# A fitted model's guesses

ML-DFT-r2SCAN run on rhombohedral Mg1 O6 Sn1 Tl2 in R3 finished: hole mass (in the ab plane) = 4 m_e
ML-DFT-r2SCAN run on trigonal Ac1 K3 O9 U2 in P-3m1 finished: hole mass (in the ab plane) = 1.8 m_e